Values estimated by a neural network for materials that may not exist:

Q: What does ML-r2SCAN with hybrid band edges give for amorphous Ti0.5Ta0.5O1.93P0.21 on 4H-SiC (remark: a learned potential made the glass; this method failed a lab check)?
A: The conduction-band offset ΔEc (barrier for electrons) is 0.07 eV.

Task: estimate the ML-r2SCAN with hybrid band edges result for amorphous Sc0.6Nd0.4O1.5 on monolayer WS2 (remark: a learned potential made the glass; this method failed a lab check; 4f levels left out).
Answer: conduction-band offset ΔEc (barrier for electrons) 3.05 eV

Task: estimate the ML-r2SCAN with hybrid band edges result for GaN covered by a-Lu0.9Al0.1O1.09N0.27 (remark: a learned potential made the glass; this method failed a lab check).
Answer: conduction-band offset ΔEc (barrier for electrons) 1.12 eV

Q: What does ML-r2SCAN with hybrid band edges give for single-layer MoS2 covered by a-Sn0.8B0.2O1.38N0.35 (remark: a learned potential made the glass; this method failed a lab check)?
A: The conduction-band offset ΔEc (barrier for electrons) is 0.06 eV.

Q: What does ML-r2SCAN with hybrid band edges give for single-layer MoS2 covered by a-Zr0.7Bi0.3O1.85 (remark: a learned potential made the glass; this method failed a lab check)?
A: The conduction-band offset ΔEc (barrier for electrons) is 1.64 eV.

Q: What does ML-r2SCAN with hybrid band edges give for amorphous HfO2 on InAs (remark: a learned potential made the glass; this method failed a lab check)?
A: The conduction-band offset ΔEc (barrier for electrons) is 3.40 eV.

Q: What does ML-r2SCAN with hybrid band edges give for SiGe covered by a-Mg0.6Hf0.4O1.4 (remark: a learned potential made the glass; this method failed a lab check)?
A: The conduction-band offset ΔEc (barrier for electrons) is 2.14 eV.

Task: estimate the ML-r2SCAN with hybrid band edges result for GaN covered by a-Si0.7Sm0.3O1.35N0.34 (remark: a learned potential made the glass; this method failed a lab check; 4f levels left out).
Answer: conduction-band offset ΔEc (barrier for electrons) 2.77 eV

Task: estimate the ML-r2SCAN with hybrid band edges result for amorphous Zr0.9P0.1O1.76N0.2 on GaN (remark: a learned potential made the glass; this method failed a lab check).
Answer: conduction-band offset ΔEc (barrier for electrons) 1.34 eV

Q: What does ML-r2SCAN with hybrid band edges give for Si3Ge covered by a-GaYO3 (remark: a learned potential made the glass; this method failed a lab check)?
A: The conduction-band offset ΔEc (barrier for electrons) is 0.97 eV.

Q: What does ML-r2SCAN with hybrid band edges give for amorphous Zr0.7Sn0.3O2 on 4H-SiC (remark: a learned potential made the glass; this method failed a lab check)?
A: The conduction-band offset ΔEc (barrier for electrons) is -0.29 eV.

Task: estimate the ML-r2SCAN with hybrid band edges result for GaN covered by a-Nb0.7In0.3O2.2 (remark: a learned potential made the glass; this method failed a lab check).
Answer: conduction-band offset ΔEc (barrier for electrons) 0.62 eV

Q: What does ML-r2SCAN with hybrid band edges give for GaN covered by a-Ti0.6Dy0.4O1.8 (remark: a learned potential made the glass; this method failed a lab check; 4f levels left out)?
A: The conduction-band offset ΔEc (barrier for electrons) is 0.94 eV.

Q: What does ML-r2SCAN with hybrid band edges give for amorphous Y0.8Sc0.2O1.5 on GaN (remark: a learned potential made the glass; this method failed a lab check)?
A: The conduction-band offset ΔEc (barrier for electrons) is 1.43 eV.

Q: What does ML-r2SCAN with hybrid band edges give for amorphous Ga2Zn2O5 on monolayer WSe2 (remark: a learned potential made the glass; this method failed a lab check)?
A: The conduction-band offset ΔEc (barrier for electrons) is -0.35 eV.

Q: What does ML-r2SCAN with hybrid band edges give for amorphous Si0.9B0.1O1.95 on monolayer MoSe2 (remark: a learned potential made the glass; this method failed a lab check)?
A: The conduction-band offset ΔEc (barrier for electrons) is 2.80 eV.

Task: estimate the ML-r2SCAN with hybrid band edges result for GaN covered by a-Nd0.9Y0.1O0.91N0.39 (remark: a learned potential made the glass; this method failed a lab check; 4f levels left out).
Answer: conduction-band offset ΔEc (barrier for electrons) 0.51 eV

Task: estimate the ML-r2SCAN with hybrid band edges result for 4H-SiC covered by a-Zr0.6Sr0.4O1.6 (remark: a learned potential made the glass; this method failed a lab check).
Answer: conduction-band offset ΔEc (barrier for electrons) 0.24 eV

Q: What does ML-r2SCAN with hybrid band edges give for 4H-SiC covered by a-Sc0.8Ta0.2O1.7 (remark: a learned potential made the glass; this method failed a lab check)?
A: The conduction-band offset ΔEc (barrier for electrons) is 0.50 eV.

Task: estimate the ML-r2SCAN with hybrid band edges result for amorphous Si0.7Ca0.3O1.7 on In2AsP (remark: a learned potential made the glass; this method failed a lab check).
Answer: conduction-band offset ΔEc (barrier for electrons) 4.14 eV

Task: estimate the ML-r2SCAN with hybrid band edges result for single-layer WS2 covered by a-Hf0.8Mg0.2O1.8 (remark: a learned potential made the glass; this method failed a lab check).
Answer: conduction-band offset ΔEc (barrier for electrons) 2.23 eV

Q: What does ML-r2SCAN with hybrid band edges give for amorphous Pr0.9Hf0.1O1.55 on SiGe (remark: a learned potential made the glass; this method failed a lab check; 4f levels left out)?
A: The conduction-band offset ΔEc (barrier for electrons) is 2.08 eV.

Task: estimate the ML-r2SCAN with hybrid band edges result for GaAs covered by a-La0.7Au0.3O1.5 (remark: a learned potential made the glass; this method failed a lab check).
Answer: conduction-band offset ΔEc (barrier for electrons) 1.31 eV

Task: estimate the ML-r2SCAN with hybrid band edges result for single-layer WS2 covered by a-Zn0.7B0.3O0.7N0.3 (remark: a learned potential made the glass; this method failed a lab check).
Answer: conduction-band offset ΔEc (barrier for electrons) 0.93 eV